Machine-learning estimates (not calculations)

Crystal; Theory; Result
tetragonal ZrSiSe(001)/rhombohedral PdCoO2(01-12) interface; ML-r2SCAN+rVV10; work function difference (ZrSiSe minus PdCoO2) -0.11 eV
cubic Ni3Si(100)/tetragonal Ni2B(101) interface; ML-r2SCAN+rVV10; work function difference (Ni3Si minus Ni2B) 0.07 eV
hexagonal SrPd5(10-10)/monoclinic TaAs2(20-1) interface; ML-r2SCAN+rVV10; work function difference (SrPd5 minus TaAs2) -0.03 eV
I4/mmm In(101) on P-6m2 WC(10-10); ML-r2SCAN+rVV10; work function difference (In minus WC) -1.56 eV
cubic LuIr2(110)/cubic Al(100) interface; ML-r2SCAN+rVV10; work function difference (LuIr2 minus Al) 0.47 eV
cubic PtAl(111)/tetragonal Pd4S(001) interface; ML-r2SCAN+rVV10; work function difference (PtAl minus Pd4S) -0.15 eV
orthorhombic TiGe2(111)/cubic Au(100) interface, lattice match 2; ML-r2SCAN+rVV10; work function difference (TiGe2 minus Au) -0.63 eV
Pnma NiSi(001) on Fm-3m TiN(100); ML-r2SCAN+rVV10; work function difference (NiSi minus TiN) 1.73 eV